Tl (0001) contact to 1L-PbI₂ by ML-r2SCAN+rVV10 → unrelaxed work of separation 0.27 J/m²
LaPO₄ (010) covered by Na (110) by ML-r2SCAN+rVV10 (remark: this method failed a lab check) → work of separation 0.43 J/m²
WTeSe in Pm, no. 6 by ML-r2SCAN+rVV10 → shear modulus 28.7 GPa
In₀.₂₅Al₀.₅₆₂₅Ga₀.₁₈₇₅As/In₀.₀₆₂₅Al₀.₉₃₇₅As₀.₅P₀.₅ interface (substrate: In₀.₅₆₂₅Al₀.₄₃₇₅P(001)) by ML-HSE06 with spin–orbit coupling (remark: this method failed a lab check) → electron barrier from the first layer into the second -0.33 eV
Sb₃Nb₅O₁₆ in P4̄2₁m, no. 113 by ML-r²SCAN → shear modulus 60 GPa
MoS₂ in P6₃/mmc, no. 194, Ta atom occupying a Mo lattice site by an ML model of the study of a defect (r2SCAN+rVV10, against HSE06's band edges) (remark: further charges may be stable) → defect's formation energy in mid-gap, under the growth that favours it -0.41 eV
amorphous Ta83Se17 oxide by ML-r²SCAN (remark: a learned potential made the glass) → static dielectric constant 18.1
Ba₃Ti₃GeO₂ in Pnnm, no. 58 by ML-r2SCAN+rVV10 → plasma frequency 1.60 eV
La3TiO4Cl5 in Pnma by ML-r²SCAN → formation energy -3.28 eV/atom
ScW₁₂Ge₈S₈ in Pm, no. 6 by ML-r²SCAN → predicted band gap 0.00 eV
CaSi₈Hg₇N₁₆ in Pna2₁, no. 33, (120) surface plane, from the bulk band edges by ML-HSE06 → ionization energy 5.71 eV
ordered Hg₀.₂₅Zn₀.₇₅Te in Pmn2₁, no. 31, Li atom occupying a Hg lattice site by ML-DD-RSH-CAM (remark: further charges may be stable) → transition level above valence band (0/-1) 0.02 eV
amorphous Sn53Si18Al17Hf12 oxide by ML-r2SCAN+rVV10 (remark: a learned potential made the glass) → density 5.71 g/cm³
Cs₄HBrCl₂ in P2/m, no. 10 by ML-HSE06 → predicted band gap 4.28 eV
NbPt₂ on an AlGaSb₂ (001) substrate by ML-r²SCAN → interface energy 0.35 J/m²
HgBeSe₂ in I4/m, no. 87 by ML-r²SCAN → formation energy -0.51 eV/atom
TiCrCoRuPt4 in P-3m1 by ML-r²SCAN → predicted band gap 0.00 eV
LaGaO3/LaScO3 on BaSnO3(001) by an ML model of a dielectric-dependent hybrid with spin–orbit coupling (remark: this method failed a lab check) → electron barrier from the first layer into the second 0.95 eV
Ba₄Ta₂O₉ in P6̄, no. 174, interstitial H atom by an ML model of the study of a defect (r2SCAN, against HSE06's band edges, with one trapped carrier's self-interaction removed) (remark: further charges may be stable) → defect's formation energy in mid-gap, under the growth that favours it 0.58 eV
TlDySe₂ in R3̄m, no. 166, (0001) surface plane by ML-r2SCAN+rVV10 → surface energy 0.31 J/m2
MoTe₂ (001) (P2₁/m) deposited on Pt₂B (0001) (P6₃/mmc) by ML-r2SCAN+rVV10 (remark: this method failed a lab check) → work of separation 1.49 J/m²
ThU₆Ti₁₂Zn₉C₁₀ in C2/c, no. 15 by ML-r²SCAN → predicted band gap 0.00 eV
Pb₃Tl₂Se₆ in R3̄m, no. 166 by ML-optB86b-vdW → formation energy -0.38 eV/atom
P63/mmc NiSb(0001) on R3m InSe(0001) by ML-r2SCAN+rVV10 with HSE06 band edges (remark: this method failed a lab check) → electron barrier 0.15 eV
Al₀.₁₂₅Ga₀.₈₇₅As₀.₄₃₇₅Sb₀.₅₆₂₅/In₀.₁₂₅Al₀.₈₇₅As interface (substrate: GaAs(001)) by ML-HSE06 with spin–orbit coupling (remark: this method failed a lab check) → hole barrier from the first layer into the second 1.13 eV
BaMg gate on Al₂O₃, with 4.5 interfacial O atoms per nm² by ML-r²SCAN (remark: a learned potential made the glass; this method failed a lab check) → effective work function 3.13 eV
ZnH₁₈C₂₀N₆Cl₂ in C2/m, no. 12 by ML-r2SCAN+rVV10 → hole mass 4.8 m_e
ZnRh₂Se₄ in Fd3̄m, no. 227 by ML-r2SCAN+rVV10 → formation energy -0.59 eV/atom
BiAl₀.₇₅Sc₀.₂₅O₃/NaSbO₃ interface (substrate: YGaO₃(001)) by an ML model of a dielectric-dependent hybrid with spin–orbit coupling (remark: this method failed a lab check) → electron barrier from the first layer into the second -1.08 eV
non-crystalline hafnium zirconium yttrium oxide (Zr/(Hf+Zr+Y) = 0.35, Y/(Hf+Zr+Y) = 0.18) by ML-r2SCAN+rVV10 (remark: a learned potential made the glass) → Young's modulus 139 GPa
NbPO₂N₂ in I4₁md, no. 109, temperature: 300 by ML-r²SCAN → mean lattice thermal conductivity with one isotope of each element at 300 K by the Boltzmann equation in r2SCAN 20.2 W/(m K)
non-crystalline La–S (28 at.% La and 72 at.% S) by ML-r2SCAN with HSE06's shift (remark: a learned potential made the glass; this method failed a lab check) → predicted Tauc gap 2.72 eV